1. amorphous Ti40Sb36In24 oxide: ML-r2SCAN+rVV10 (remark: a learned potential made the glass) density 5.34 g/cm³